Estimated by a model fitted to DFT

Hf0.5Zr0.5O2 in hafnia's polar orthorhombic form, with Hf and Zr in alternate (001) planes, first-neighbour pair formed by an extra Co atom between lattice sites and W on the Hf sublattice
functional: surrogate HSE06
remark: shallow levels aren't counted
energy of the +3/+2 transition above the valence band top: 2.92 eV

alpha-quartz SiO2, F on O's site next to Nb on Si's site
functional: estimated HSE06
pair binding energy (F_O(0) + Nb_Si(0) → F_O–Nb_Si(0)): 2.3 eV

4H-SiC, single Te atom replacing Si adjacent to O occupying one C site
functional: ML-estimated HSE06
remark: shallow levels aren't counted
(+1/0) level measured from the valence band maximum: 2.41 eV

wurtzite GaN (P63mc), nearest-neighbor pair of a potassium interstitial and interstitial beryllium
functional: surrogate HSE06
remark: shallow levels aren't counted
transition level below conduction band (+3/+1): 0.31 eV

wurtzite AlN, carbon in place of one aluminum atom next to a lithium atom occupying an aluminum site
functional: ML-HSE06
binding energy of the pair in charge state -1: 1.67 eV

InGaZnO4 (P2/m), Cd_Ga-V_In pair, an ordered alloy
functional: ML-predicted HSE06
remark: shallow levels aren't counted
transition level above valence band (-3/-4): 1.99 eV

YF3 (Pnma), Sn interstitial, q = 0, orthorhombic
functional: surrogate r2SCAN
migration barrier: 0.7 eV

CuAu-I ordered InGaAs2 (P-4m2), Sb_Ga-Sn_Ga complex, an ordered alloy
functional: ML-HSE06
binding energy for Sb_Ga(+2) + Sn_Ga(+1) → Sb_Ga–Sn_Ga(+3): -0.59 eV